Estimated by a model fitted to DFT

surrogate DFT-HSE06 gives a Sr dopant on a Ge site complexed with a Zr dopant on a Ge site (Sr_Ge–Zr_Ge) in alpha-quartz GeO2 in P3121 (remark: shallow levels aren't counted) a (0/1-) level relative to the valence band maximum of 2.5 eV. surrogate DFT-HSE06 gives B on La's site next to K on Al's site in rhombohedral LaAlO3 in R-3c (remark: shallow levels aren't counted) a (0/1-) level relative to the valence band maximum of 1.66 eV. ML-estimated DFT-HSE06 predicts that an As dopant on an O site complexed with an Y dopant on a Zr site (As_O–Y_Zr) in m-ZrO2 (remark: shallow levels aren't counted) has a (4+/2+) level relative to the valence band maximum of 2.03 eV. surrogate DFT-HSE06 predicts that a P dopant on an As site complexed with a missing As atom (P_As–v_As) in cubic GaAs (remark: shallow levels aren't counted) has a (1+/1-) level relative to the valence band maximum of 0.77 eV. ML-DFT-HSE06 predicts that a C dopant on a Si site complexed with a Sr dopant on a Si site (C_Si–Sr_Si) in alpha-quartz SiO2 (remark: shallow levels aren't counted) has a (0/1-) level relative to the valence band maximum of 2.54 eV. ML-DFT-HSE06 predicts that a Ge dopant on a Ca site complexed with a Te dopant on a F site (Ge_Ca–Te_F) in fluorite CaF2 (remark: shallow levels aren't counted) has a (5+/4+) level relative to the valence band maximum of 1.67 eV. ML-estimated DFT-HSE06 predicts that S on P's site next to interstitial Mn in zinc-blende InP in F-43m (remark: shallow levels aren't counted) has a (2+/1+) level relative to the valence band maximum of 0.61 eV. estimated DFT-HSE06 predicts that O on N's site next to Si on N's site in wurtzite AlN in P63mc (remark: shallow levels aren't counted) has a (4+/3+) level relative to the valence band maximum of 0.41 eV. estimated DFT-HSE06 predicts that a Cu dopant on a C site complexed with a Ga dopant on a Si site (Cu_C–Ga_Si) in 4H-SiC (remark: shallow levels aren't counted) has a (2-/3-) level relative to the valence band maximum of 2.8 eV. surrogate DFT-HSE06 gives a F dopant on a N site complexed with a Mo dopant on a Ga site (F_N–Mo_Ga) in alpha-GaN (remark: shallow levels aren't counted) a (2+/1+) level relative to the valence band maximum of 2.37 eV. surrogate DFT-HSE06 predicts that a Li dopant on a Mg site complexed with a Zr dopant on a Mg site (Li_Mg–Zr_Mg) in cubic MgO in Fm-3m (remark: shallow levels aren't counted) has a (1+/0) level relative to the valence band maximum of 5.17 eV. ML-DFT-HSE06 gives a Ta dopant on a Ti site complexed with interstitial Cl (Ta_Ti–Cl_i) in anatase (TiO2) (remark: shallow levels aren't counted) a (1+/0) level relative to the valence band maximum of 3.14 eV. ML-estimated DFT-HSE06 predicts that a missing O atom complexed with interstitial Ni (v_O–Ni_i) in monoclinic HfO2 (remark: shallow levels aren't counted) has a (4+/3+) level relative to the valence band maximum of 1.65 eV. ML-estimated DFT-HSE06 predicts that a Cu dopant on an In site complexed with a Zr dopant on an In site (Cu_In–Zr_In) in CuAu-type In0.5Ga0.5As (an ordered alloy) (remark: shallow levels aren't counted) has a (0/1-) level relative to the valence band maximum of 0.07 eV. ML-estimated DFT-HSE06 gives a Pd substitutional complexed with interstitial O (Pd_Si–O_i) in diamond cubic Si in Fd-3m (remark: shallow levels aren't counted) a (0/1-) level relative to the valence band maximum of 0.94 eV. ML-DFT-HSE06 predicts that Be on Y's site next to P on O's site in cubic Y2O3 in Ia-3 (remark: shallow levels aren't counted) has a (6+/4+) level relative to the valence band maximum of 1.21 eV.